Machine-learning estimates, not calculations

At the ML-HSE06 level, a complex of the K_i defect and the Ge_Zr substitutional defect at nearest-neighbour separation in monoclinic ZrO2 shows a binding energy for E_F pinned at the conduction band's bottom of 0.7 eV.
At the estimated HSE06 level, C on Al's site next to interstitial C in wurtzite AlN (P63mc) shows an energy released by the reaction C_Al(+1) + C_i(+1) → C_Al–C_i(+2) of 2.49 eV.
At the ML-predicted HSE06 level, Sn on Si's site next to Zr on Si's site in β-Si3N4 (P63/m) shows an association energy for Sn_Si(-2) + Zr_Si(0) → Sn_Si–Zr_Si(-2) of 0.48 eV.
At the ML-estimated HSE06 level, the Ta-on-Si substitution and C occupying one N site side by side in sinoite (Si2N2O) shows a binding energy (attraction positive) for C_N(-1) + Ta_Si(-1) → C_N–Ta_Si(-2) of -0.64 eV.